- Mg2C [Fm-3m, No. 225], substitutional B impurity at the C site (B_C), in the growth that favours it most: ML-r2SCAN with HSE06 band edges (remark: further charges may be stable) defect formation energy with EF halfway between the VBM and CBM 1.7 eV
- HoCuS2 [Pnma, No. 62], H interstitial (H_i), in the growth that favours it most: ML-r2SCAN with HSE06 band edges (remark: further charges may be stable) defect formation energy with EF halfway between the VBM and CBM 1.8 eV
- CsSnS3 [P-1], Cs on S's site, in the growth that favours it most: ML-r2SCAN+rVV10 with HSE06 band edges (remark: further charges may be stable) defect formation energy with EF halfway between the VBM and CBM 1.8 eV
- Mg2InGaI6 [P2_1/m, No. 11], substitutional Sb impurity at the I site (Sb_I): an ML model of the study of a defect (r2SCAN+rVV10, against HSE06's band edges) (remark: further charges may be stable) ΔEf of the defect at midgap under optimal growth conditions for its formation 1.5 eV
- Tl2CdGeTe4 [I-42m], Tl vacancy, in the growth that favours it most: ML-r2SCAN with HSE06 band edges (remark: further charges may be stable) defect formation energy with EF halfway between the VBM and CBM 0.1 eV
- ordered Zn0.5Cd0.5S [P3m1, No. 156], substitutional P impurity at the S site (P_S), in the growth that favours it most: ML-r2SCAN+rVV10 with HSE06 band edges (remark: further charges may be stable) defect formation energy with EF halfway between the VBM and CBM 1.0 eV
- La2O2Se [P1, No. 1], Se-site vacancy (V_Se), in the growth that favours it most: ML-r2SCAN with HSE06 band edges (remark: further charges may be stable) defect formation energy with EF halfway between the VBM and CBM -0.6 eV
- LiTlHPO3 [C2, No. 5], Tl self-interstitial (Tl_i), in the growth that favours it most: ML-r2SCAN with HSE06 band edges (remark: further charges may be stable) defect formation energy with EF halfway between the VBM and CBM 1.7 eV